Q: What does ML-DFT-HSE06 give for BrMnCl2F (P4/mmm)?
A: The predicted energy gap is 0.0 eV.

Task: estimate the ML-DFT-r2SCAN result for Al2O3 with a crystalline MoTiC2 overlayer, interfacial oxygen 4.5 nm⁻² (remark: a learned potential made the glass).
Answer: unrelaxed Wad 2.3 J/m2

Task: estimate the ML-DFT-r2SCAN result for ScPTe (P4/nmm, No. 129) (remark: without LO-TO splitting).
Answer: highest phonon wavenumber at q = 0 (without LO–TO splitting) 336 cm⁻¹

Q: What does ML-r2SCAN+rVV10 give for amorphous Al0.76Y0.24O0.36N0.76 (remark: a learned potential made the glass)?
A: The E is 172 GPa.

Task: estimate the ML-DFT-HSE06 result for the (110) facet of In2GeS4 (C2/m, No. 12) (from the bulk band edges).
Answer: valence band maximum below the vacuum level 5.4 eV

Task: estimate the ML-r2SCAN+rVV10 with HSE06 band edges result for the Fe(100)/single-layer PtS2 contact (remark: this method failed a lab check).
Answer: electron injection barrier 1.5 eV

Q: What does ML-r2SCAN+rVV10 give for amorphous In2O3–Ga2O3–Al2O3 (66 mol% In2O3, 20 mol% Ga2O3, 14 mol% Al2O3) (remark: a learned potential made the glass)?
A: The mass density ρm is 6.1 g/cc.

Task: estimate the ML-r2SCAN+rVV10 result for the (101) surface of KSn (P212121).
Answer: valence band maximum below the vacuum level 2.6 eV